Machine-learning estimates, not calculations

Calculations on I41/amd Sn(110) on P-6m2 MoP(10-11) with ML-r²SCAN+rVV10 yield a work of separation of 2.65 J/m².

Calculations on cubic YZn(100) on L12 VRh₃(100) with ML-r²SCAN+rVV10 yield a work of separation of 4.12 J/m².

With ML-r²SCAN+rVV10, we obtain for Fm-3m Pb(111) on P-3m1 TiSe2(0001) a work of separation of 0.68 J/m².

With ML-r²SCAN+rVV10, we obtain for hexagonal Pt₂Si₃(0001) on orthorhombic Hf₃AlN(010) a work of separation of 4.02 J/m².

Calculations on monoclinic NbAs₂(201̄) on tetragonal Zr₃Te(110) with ML-r²SCAN+rVV10 yield a work of separation of 3.46 J/m².

Calculations on fcc Cu(110) on tetragonal KN₃(100) with ML-r²SCAN+rVV10 (remark: this method failed a lab check: work of separation) yield a work of separation of 0.71 J/m².

With ML-r²SCAN+rVV10, we obtain for tetragonal HfH₂(101) on tetragonal SrS₂(112) (remark: this method failed a lab check: work of separation) a work of separation of 1.31 J/m².

With ML-r²SCAN+rVV10, we obtain for Pnma NiSi(111) on Im-3m Li(100) a work of separation of 2.42 J/m².

With ML-r²SCAN+rVV10, we obtain for L12 NbRh₃(100) on hexagonal Nb₃Te₄(101̄0) a work of separation of 2.4 J/m².

With ML-r²SCAN+rVV10, we obtain for tetragonal CoGa₃(111) on cubic FeNi₃(111) a work of separation of 3.25 J/m².

With ML-r²SCAN+rVV10, we obtain for hexagonal Be(0001) on tetragonal Ni₂B(101) a work of separation of 4.34 J/m².

With ML-r²SCAN+rVV10, we obtain for cubic SrTl(110) on monoclinic CuAl(001) a work of separation of 2.15 J/m².

Calculations on P63/mmc GaS(0001) on P-3m1 Ge2Sb2Te5(0001) with ML-r²SCAN+rVV10 yield a work of separation of 0.22 J/m².

With ML-r²SCAN+rVV10, we obtain for tetragonal TiAlN₂(110) [rock salt (100)] on cubic GaN(110) (remark: this method failed a lab check: work of separation) a work of separation of 1.55 J/m².

With ML-r²SCAN+rVV10, we obtain for rhombohedral CuAlO₂(011̄2) on cubic C(110) a work of separation of 1.63 J/m².

Calculations on tetragonal Pd₄S(001) on rhombohedral GaF₃(101̄4) with ML-r²SCAN+rVV10 (remark: this method failed a lab check: work of separation) yield a work of separation of 0.81 J/m².